ML-r2SCAN+rVV10 predicts that Th₂Mg₃Bi₃ (#193) has a mean interband ε2 from 800 to 2500 nm of 24.1.